Surrogate-model predictions

monoclinic HfO2 (P21/c), Mo on Hf's site next to Zr on Hf's site by ML-estimated HSE06 (remark: shallow levels aren't counted) => transition level above valence band (+1/0) 3.23 eV
ZrHfO$_4$ (Pc), ($\mathrm{La_{Hf}}$–$\mathrm{C_{i}}$) defect complex, chemically ordered alloy by ML-predicted HSE06 => binding energy (positive if they attract) (between neutral defects) 2.96 eV
diamond cubic Si, ($\mathrm{Ga_{Si}}$–$\mathrm{P_{Si}}$) defect complex by ML-predicted HSE06 => binding energy (positive if they attract) (Ga_Si(-1) + P_Si(+1) → Ga_Si–P_Si(0)) 0.78 eV
hexagonal GeO$_2$, ($\mathrm{Se_{O}}$–$\mathrm{N_{i}}$) defect complex by ML-estimated HSE06 => binding energy (positive if they attract) (between neutral defects) 0.56 eV
diamond-cubic Ge (Fd-3m), Sn diffusing interstitially, +1 charge state by surrogate HSE06 => migration barrier 1.05 eV
ZnGaInO$_4$ (P2/m), ($\mathrm{Zr_{Ga}}$–$\mathrm{V_{O}}$) defect complex, chemically ordered alloy by estimated HSE06 (remark: shallow levels aren't counted) => transition level above valence band (+3/+1) 2.3 eV
4H-SiC, ($\mathrm{Sn_{C}}$–$\mathrm{Li_{i}}$) defect complex by estimated HSE06 (remark: shallow levels aren't counted) => transition level above valence band (+2/+1) 0.28 eV
wurtzite AlN (P6$_3$mc), ($\mathrm{Be_{Al}}$–$\mathrm{Re_{Al}}$) defect complex by estimated HSE06 => binding energy (positive if they attract) (Be_Al(0) + Re_Al(+2) → Be_Al–Re_Al(+2)) 0.98 eV